A fitted model's guesses for possibly hypothetical materials

Calculations on Ba₃In₂Se₆ [C2/c] with ML-r2SCAN + SOC yield an energy separation of the spin-split conduction bands of 0.0 meV.